S7 Ta3 Te4 Y5 [Immm], Te vacancy migration, path: the easiest by ML-r2SCAN on a learned potential's paths => barrier height for migration 1.7 eV
rock-salt BN, B vacancy migration, ion charge: 3, path: the easiest by ML-HSE06 on a learned potential's paths => barrier height for migration 2.1 eV
As8 Ga2 Li4 Si1 Zn5 [P-42m], Zn vacancy migration, ion charge: 3, path: the easiest by ML-r2SCAN+rVV10 on a learned potential's paths => barrier height for migration 1.0 eV
sodium neptunium oxide Na₃NpO₄ [Fmmm], O vacancy migration, ion charge: -2, path: the easiest by ML-HSE06 on a learned potential's paths => barrier height for migration 0.7 eV
potassium palladium tungsten sulfide K₂PdWS₄ [Fddd], Kᵢ diffusion, ion charge: 3, path: the easiest by ML-HSE06 on a learned potential's paths => barrier height for migration 0.2 eV
barium fluoride Ba₃F₈ [Cm], F vacancy migration, ion charge: -1, path: the easiest by ML-r2SCAN on a learned potential's paths => barrier height for migration 0.4 eV
intermetallic Ti₂Ga₃ [P-3m1], Gaᵢ diffusion, path: the easiest by ML-r2SCAN on a learned potential's paths => barrier height for migration 0.3 eV
scandium niobium oxide ScNbO₄ [P2/c], Sc vacancy migration, ion charge: 3, path: the easiest by ML-HSE06 on a learned potential's paths => barrier height for migration 2.3 eV